Calculated results with some random noise added

rhombohedral AlLaO3 in R-3c, No. 167, O-vacancy-assisted migration of O-site Cl, 3+ charge state
functional: approximate r²SCAN
remark: The guest and the vacancy have formal charges of one sign, so they may repel, and be kept together only by the definition
migration barrier (in all three dimensions): 0.8 eV

WS2 in P63/mmc, Ti migration by the interstitial mechanism, bulk 2H, charge +2, unpaired electrons: 2
functional: approximate r²SCAN
remark: r2SCAN's barrier changed by -0.15 eV from the smaller supercell to the larger, so it may not be converged in the cell's size
migration barrier (within the (0 0 1) plane): 0.9 eV

hcp Co in P63/mmc, No. 194, Co-vacancy-assisted migration of Co-site Ag
functional: approximate r²SCAN
migration barrier (within the (0 0 1) plane): 1.25 eV

magnesium oxide (MgO), Ni_i migration, 2+ charge state, unpaired electrons: 2
functional: approximate HSE
migration barrier (in all three dimensions): 0.17 eV

indium phosphide (InP), C_i migration, 2+ charge state
functional: approximate r²SCAN
migration barrier (in all three dimensions): 1.29 eV

wurtzite BeO in P63mc, No. 186, Cr_i migration, 3+ charge state, unpaired electrons: 3
functional: approximate r²SCAN
migration barrier (within the (0 0 1) plane): 2.17 eV

BAs in F-43m, Co migration by the interstitial mechanism, zinc-blende, charge +1, unpaired electrons: 2
functional: approximate r²SCAN
migration barrier (in all three dimensions): 2.19 eV

SiC in F-43m, S migration by the vacancy mechanism, 3C, on Si's site, paired with a vacancy of Si, charge +1, unpaired electrons: 1
functional: approximate HSE
migration barrier (in all three dimensions): 6.05 eV

zircon-type ZrSiO4 in I41/amd, No. 141, Na_i migration, 1+ charge state
functional: approximate r²SCAN
migration barrier (along [0 0 1]): 0.02 eV

Ga2O3 in C2/m, F migration by the vacancy mechanism, β-phase, on O's site, paired with a vacancy of O, charge +3
functional: approximate HSE
remark: The guest and the vacancy have formal charges of one sign, so they may repel, and be kept together only by the definition
migration barrier (along [0 1 0]): 1.24 eV

zircon-type HfSiO4 in I41/amd, No. 141, O-vacancy-assisted migration of O-site Cl, 1+ charge state
functional: approximate r²SCAN
remark: At the highest saddle the closed shell isn't the lowest electronic state
migration barrier (in all three dimensions): 4.31 eV

CaF2 in Fm-3m, Ni migration by the interstitial mechanism, fluorite-type, charge 0
functional: approximate r²SCAN
migration barrier (in all three dimensions): 0.26 eV